ML-r2SCAN gives the (001) face of triclinic Sn(AsO$_4$)(OH) (P$\bar{1}$, #2) a γ$_{surf}$ of 0.70 J/m².